Surrogate-model predictions for known or invented materials.

- Na on O-terminated diamond(110): ML-r2SCAN with HSE06 band edges (remark: this method failed a lab check) Schottky barrier Φ$_{n}$ 3.58 eV